Learned estimates of DFT results for known or invented materials.

| Crystal | Symmetry | Theory | vm [km s⁻¹] |
|---|---|---|---|
| Ti7Ge3 | C2/m, #12 | ML-r2SCAN meta-GGA | 3.7 |
| Sc4NbGaOs2 | Fm-3m, #225 | ML-r2SCAN meta-GGA | 2.8 |
| SrYFeO4 | Imm2, #44 | ML-r2SCAN+U | 4.1 |
| Ca3PtAu | P21/c | ML-r2SCAN meta-GGA | 1.9 |
| ZrCo3 | Pm-3m, #221 | ML-r2SCAN meta-GGA | 2.8 |
| CaVO4 | P6/mmm, #191 | ML-r2SCAN meta-GGA | 3.4 |
| Tb7CoI12 | R-3, #148 | ML-r2SCAN+rVV10 | 1.7 |
| SbO2H5Br6 | C2/c | ML-r2SCAN+rVV10 | 1.4 |